## LiBi2HO3(011) in Immm, from the bulk band edges
ML-r²SCAN results
EA: 3.07 eV

## BaSrNb2O7(100) in Immm, from the bulk band edges
ML-HSE06 results
EA: 3.10 eV

## InAlP2(112) in P-4m2, from the bulk band edges
ML-HSE06 results
EA: 3.57 eV

## SnW3(PO4)6(1-11) in P1, from the bulk band edges
ML-r²SCAN+U results
EA: 5.70 eV

## PtAs(110) in P213, from the bulk band edges
ML-r²SCAN results
EA: 4.67 eV

## La2PtGdO6 in C2/m, (101) surface, from the bulk band edges
ML-HSE06 results
EA: 2.87 eV

## Ra2Ge5N8(110) in Pmn21, from the bulk band edges
ML-r²SCAN results
EA: 1.69 eV

## InGaO3(110) in C2/c, from the bulk band edges
ML-HSE06 results
EA: 4.49 eV

## BaInH5(010) in P212121, from the bulk band edges
ML-HSE06 results
EA: 1.97 eV

## CaAl22O34 in P-1, (001) surface, from the bulk band edges
ML-HSE06 results
EA: 0.67 eV

## Cd2SnSiP4(102) in I-4, from the bulk band edges
ML-r²SCAN results
EA: 3.96 eV

## ZnMg3Se4(100) in P-43m, from the bulk band edges
ML-r²SCAN results
EA: 3.71 eV